Surrogate-model predictions for real and hypothetical materials (not simulated directly).

We ran ML-r2SCAN meta-GGA on ZrTiCoIr (F-43m) and found that its average interband dielectric loss factor ε″ over the 800–2500 nm band is 30.6.
When NiCoGaSc (Pmmm) is calculated with ML-r2SCAN meta-GGA, the Curie–Weiss temperature is 215 K.
We ran ML-r2SCAN+U on SrTh₄O₁₂ (C2) and found that its total magnetic moment per atom is 0.000 Bohr magnetons per atom.
When Ba₂MnScO₆ (Fm3̄m) is calculated with ML-r2SCAN+U, the P-wave velocity VP is 6.68 km/s.
When Ca₂IrPd₃Al₄ (P4̄m2) is calculated with ML-r2SCAN meta-GGA, the spin polarization of the density of states at the Fermi level is 5 %.
We ran ML-r2SCAN+U shifted to the HSE06 gap on CoAl2F9 (C2/m) and found that its estimated offset of the absorption onset above the band gap is 0.127 eV.
When Ni₂IrB (Cmcm) is calculated with ML-r2SCAN meta-GGA, the transverse speed of sound is 2.61 km/s.
We ran ML-r2SCAN meta-GGA on Y₁₀Cu₃B₃C₆ (P4/mmm) and found that its ħω_p (max) is 2.35 eV.